Neural-network predictions for known or invented materials (not first-principles results).

Calculations on Zn0.4375Cd0.5625Se/GaSb on InAs(110) with ML-HSE06 + spin-orbit coupling (remark: this method failed a lab check) yield a CBM of GaSb relative to Zn0.4375Cd0.5625Se of 0.67 eV.
With ML-HSE06 + spin-orbit coupling, we obtain for the junction between AlxGa1−xAs (x = 0.5625) and Si0.5625Ge0.3125Sn0.125, pseudomorphic on Si(001) (remark: this method failed a lab check) a CBM of Si0.5625Ge0.3125Sn0.125 relative to Al0.5625Ga0.4375As of -0.27 eV.
Calculations on AlAs0.5Sb0.5/In0.5Ga0.5As0.4375Sb0.5625 on GaSb(001) with ML-HSE06 + spin-orbit coupling (remark: this method failed a lab check) yield a CBM of In0.5Ga0.5As0.4375Sb0.5625 relative to AlAs0.5Sb0.5 of -0.61 eV.
With ML-HSE06 + spin-orbit coupling, we obtain for GaAs/Si0.875Ge0.125 on Si0.84375Ge0.15625(001) (remark: this method failed a lab check) a CBM of Si0.875Ge0.125 relative to GaAs of -0.38 eV.